Estimated by a model fitted to DFT

Calculations on a Si–Mn defect pair (Siᵢ–Mnᵢ) in Si (silicon) with surrogate HSE (remark: shallow levels aren't counted) yield a (-/0) charge transition level above the VBM of 1.13 eV.

With ML-HSE, we obtain for a N–P defect pair (Nᵢ–P_Ge) in Ge (germanium) (remark: shallow levels aren't counted) a (0/+) charge transition level above the VBM of 0.05 eV.

Calculations on a vanadium interstitial complexed with a Zr-on-Al substitution in rhombohedral lanthanum aluminate with estimated HSE (remark: shallow levels aren't counted) yield a (2+/3+) charge transition level above the VBM of 3.15 eV.

Calculations on Cl on C's site next to interstitial Be in 4H-SiC in P63mc with estimated HSE (remark: shallow levels aren't counted) yield a (3+/5+) charge transition level above the VBM of 0.43 eV.

With ML-predicted HSE, we obtain for interstitial Na next to interstitial vanadium (V, which isn't a vacancy) in HfO2 in Pca21 a complex binding energy for Naᵢ[+] + vanadiumᵢ[-] ⇌ (Naᵢ–vanadiumᵢ)[0] (isolated defects minus complex) of 0.47 eV.

With ML-estimated HSE, we obtain for O on Si's site next to Ti on Si's site in Si2N2O in Cmc21 (remark: shallow levels aren't counted) a (-/0) charge transition level above the VBM of 3.73 eV.

With estimated HSE, we obtain for a Nb–Mg defect pair (Nb_Al–Mg_Al) in theta-alumina a complex binding energy for Mg_Al[-] + Nb_Al[0] ⇌ (Mg_Al–Nb_Al)[-] (isolated defects minus complex) of 0.14 eV.

With estimated HSE, we obtain for a Sr–Si defect pair (Sr_Si–Si_N) in β-silicon nitride in P6₃/m a complex binding energy for Si_N[+] + Sr_Si[+] ⇌ (Si_N–Sr_Si)[2+] (isolated defects minus complex) of 4.68 eV.

With ML-r²SCAN, we obtain for interstitial Zr (Zrᵢ) diffusion in zinc blende ZnS (q=+4) a migration barrier of 1.88 eV.

Calculations on interstitial K (Kᵢ) diffusion in rutile tin dioxide (q=+1) with ML-predicted r²SCAN yield a migration barrier of 0.5 eV.

Calculations on interstitial Au (Auᵢ) diffusion in cuprite cuprous oxide (q=-1) with estimated r²SCAN yield a migration barrier of 0.52 eV.

With ML-HSE, we obtain for a N–Fe defect pair (N_O–Fe_Ga) in InGaZnO₄ (IGZO) in P2/m (alloy with ordered site occupancy) (remark: shallow levels aren't counted) a (-/0) charge transition level above the VBM of 2.22 eV.

With ML-predicted r²SCAN, we obtain for vacancy-mediated Ge diffusion on the Zn sublattice in ZnSe (zinc selenide) (q=0) a migration barrier of 1.79 eV.

Calculations on a Ta–Mn defect pair (Ta_Ga–Mn_Ga) in β-gallium oxide with ML-predicted HSE yield a complex binding energy for Mn_Ga[+] + Ta_Ga[2+] ⇌ (Mn_Ga–Ta_Ga)[3+] (isolated defects minus complex) of -0.56 eV.

Calculations on a P–Ge defect pair (P_Zr–Ge_Zr) in monoclinic zirconia with ML-HSE (remark: shallow levels aren't counted) yield a (3-/-) charge transition level above the VBM of 4.46 eV.

Calculations on Ta migration by the interstitial mechanism in AlN in P63mc (wurtzite, charge +1) with surrogate r²SCAN yield a migration barrier of 1.71 eV.

Calculations on a vanadium interstitial complexed with an Al-on-Y substitution in bixbyite yttrium oxide with ML-estimated HSE yield a complex binding energy for Al_Y[-] + vanadiumᵢ[-] ⇌ (Al_Y–vanadiumᵢ)[2-] (isolated defects minus complex) of 1.12 eV.

Calculations on a Zr–O defect pair (Zrᵢ–Oᵢ) in HfZrO₄ (HZO) in Pc (alloy with ordered site occupancy) with ML-predicted HSE yield a complex binding energy for Fermi energy at the conduction band edge (isolated defects minus complex) of 0.28 eV.

With ML-estimated HSE, we obtain for a Li–Fe defect pair (Liᵢ–Feᵢ) in ZnO (zinc oxide) a complex binding energy for Feᵢ[+] + Liᵢ[+] ⇌ (Feᵢ–Liᵢ)[2+] (isolated defects minus complex) of -0.38 eV.

Calculations on vacancy-mediated Nb diffusion on the Zn sublattice in ZnTe (zinc telluride) (q=+1) with estimated r²SCAN yield a migration barrier of 1.59 eV.

Calculations on interstitial Sr (Srᵢ) diffusion in CdTe (cadmium telluride) (q=+2) with ML-r²SCAN yield a migration barrier of 1.02 eV.

Calculations on Sn on Ga's site next to interstitial Li in wurtzite GaN in P63mc with surrogate HSE yield a complex binding energy for Sn_Ga[+] + Liᵢ[+] ⇌ (Sn_Ga–Liᵢ)[2+] (isolated defects minus complex) of -0.45 eV.

With ML-estimated r²SCAN, we obtain for Hf migration by the interstitial mechanism in Sc2O3 in Ia-3 (bixbyite, charge +4) a migration barrier of 2.37 eV.

Calculations on a Zr–Sb defect pair (Zr_Si–Sb_Si) in α-quartz silica with surrogate HSE yield a complex binding energy for Sb_Si[+] + Zr_Si[0] ⇌ (Sb_Si–Zr_Si)[+] (isolated defects minus complex) of 0.08 eV.

With surrogate HSE, we obtain for a Na–W defect pair (Naᵢ–W_In) in c-indium oxide a complex binding energy for W_In[3+] + Naᵢ[+] ⇌ (W_In–Naᵢ)[4+] (isolated defects minus complex) of -1.02 eV.

With surrogate r²SCAN, we obtain for Ca migration by the vacancy mechanism in Ni in Fm-3m (fcc, on Ni's site, paired with a vacancy of Ni) a migration barrier of 1.54 eV.

With ML-predicted HSE, we obtain for a vacancy–Ta defect pair (Vac_As–Ta_Ga) in GaAs (gallium arsenide) a complex binding energy for Ta_Ga[0] + Vac_As[-] ⇌ (Ta_Ga–Vac_As)[-] (isolated defects minus complex) of 1.12 eV.

With surrogate HSE, we obtain for a Ta–Si defect pair (Ta_B–Si_B) in cubic boron arsenide (remark: shallow levels aren't counted) a (2+/3+) charge transition level above the VBM of 0.23 eV.

With ML-predicted HSE, we obtain for a H–As defect pair (Hᵢ–As_O) in MgO (magnesium oxide) a complex binding energy for As_O[3+] + Hᵢ[+] ⇌ (As_O–Hᵢ)[4+] (isolated defects minus complex) of -0.58 eV.

With estimated r²SCAN, we obtain for vacancy-mediated C diffusion on the O sublattice in hexagonal lanthanum oxide (q=+2) a migration barrier of 1.46 eV.

Calculations on a B–Ag defect pair (B_N–Ag_B) in h-boron nitride in P6₃/mmc with ML-HSE (remark: shallow levels aren't counted) yield a (2-/-) charge transition level above the VBM of 4.31 eV.

With surrogate r²SCAN, we obtain for interstitial Pd (Pdᵢ) diffusion in GaSb (gallium antimonide) (q=+1) a migration barrier of 0.22 eV.